Estimates for ideal, clean interfaces

surrogate r2SCAN+rVV10 run on Fm-3m HfB12(111) on R-3c LaAlO3(0001) (remark: this method failed a lab check: work of separation) finished: ideal work of separation (W_sep) = 1.5 J/m^2
surrogate r2SCAN+rVV10 run on P4/nmm PaAs2(001) on P-3m1 BaMg2Sb2(0001) (remark: this method failed a lab check: work of separation) finished: ideal work of separation (W_sep) = 0.9 J/m^2
surrogate r2SCAN+rVV10 run on Fm-3m Au(111)/Cmcm AgCuS(001) (remark: this method failed a lab check: work of separation) finished: ideal work of separation (W_sep) = 1.8 J/m^2
surrogate r2SCAN+rVV10 run on Pnma ZrPtGe(001) on Fd-3m SrPd2(100) finished: ideal work of separation (W_sep) = 2.7 J/m^2
surrogate r2SCAN+rVV10 run on R-3m RbDyO2(10-11)/P-4m2 AlGaAs2(100) [zincblende (110)] finished: ideal work of separation (W_sep) = 1.1 J/m^2
surrogate r2SCAN+rVV10 run on Rh(001) bonded to KTaO3(110) (cubic perovskite type) (remark: this method failed a lab check: a work of adhesion's change between two substrates) finished: separation work = 1.3 J/m^2
surrogate r2SCAN+rVV10 run on Pmmn Ag3Sn(001)/P-62m Pd2Ge(11-21) finished: ideal work of separation (W_sep) = 2 J/m^2
surrogate r2SCAN+rVV10 run on P21/c Ba3P14(010) on Fm-3m CaTe(100) finished: ideal work of separation (W_sep) = 0.3 J/m^2
surrogate r2SCAN+rVV10 run on Pm-3m NbIr3(111)/Pm-3m ThTe(110) finished: ideal work of separation (W_sep) = 3.1 J/m^2
surrogate r2SCAN+rVV10 run on I4/mcm Ta5Si3(101)/Pnnm Pd2B(110) finished: ideal work of separation (W_sep) = 3.6 J/m^2
surrogate r2SCAN+rVV10 run on Pm-3m HfIr3(100)/P2_1/m TaSe3(001) finished: ideal work of separation (W_sep) = 2.5 J/m^2
surrogate r2SCAN+rVV10 run on Fd-3m LiGa(110)/Pnnm RuAs2(001) (remark: this method failed a lab check: work of separation) finished: ideal work of separation (W_sep) = 2.1 J/m^2
surrogate r2SCAN+rVV10 run on Pnma Ni2Si(101)/Pnma NiGe(001) finished: ideal work of separation (W_sep) = 2.9 J/m^2
surrogate r2SCAN+rVV10 run on Fm-3m Ag(100)/P6_222 TaGe2(10-10) finished: ideal work of separation (W_sep) = 2 J/m^2
surrogate r2SCAN+rVV10 run on Pna2_1 CdP2(010)/P4_2/nmc ZrO2(001) finished: ideal work of separation (W_sep) = 0.6 J/m^2
surrogate r2SCAN+rVV10 run on Fd-3m YRh2(111) on P63/mmc Ti2AlN(0001) finished: ideal work of separation (W_sep) = 3.8 J/m^2
surrogate r2SCAN+rVV10 run on P4/mbm YB4(001) on P21 HfZrO4(001) [ferroelectric hafnia (100)] (remark: this method failed a lab check: work of separation) finished: ideal work of separation (W_sep) = 2.3 J/m^2
surrogate r2SCAN+rVV10 run on Pnma ScAlO3(001)/I23 Bi12GeO20(110) finished: ideal work of separation (W_sep) = 1.1 J/m^2
surrogate r2SCAN+rVV10 run on Fm-3m YH2(111)/Fd-3m Ag2MoO4(111) (remark: this method failed a lab check: work of separation) finished: ideal work of separation (W_sep) = 1.7 J/m^2
surrogate r2SCAN+rVV10 run on P6_3/mmc Tl(0001)/Fm-3m NbN(100) finished: ideal work of separation (W_sep) = 1.1 J/m^2
surrogate r2SCAN+rVV10 run on Pm-3m LuMg(100) on R-3m BaTiF6(10-10) (remark: this method failed a lab check: work of separation) finished: ideal work of separation (W_sep) = 1.7 J/m^2
surrogate r2SCAN+rVV10 run on Fm-3m Co2MnGa(110)/Pm-3m SrHg(110) finished: ideal work of separation (W_sep) = 2.2 J/m^2
surrogate r2SCAN+rVV10 run on Im-3m Nb(110)/P6_3/mmc MoTe2(0001) (remark: this method failed a lab check: work of separation) finished: ideal work of separation (W_sep) = 1.5 J/m^2
surrogate r2SCAN+rVV10 run on C2/m TaTe2(20-1)/I4/mmm Ba2PbO4(112) (remark: this method failed a lab check: work of separation) finished: ideal work of separation (W_sep) = 0.4 J/m^2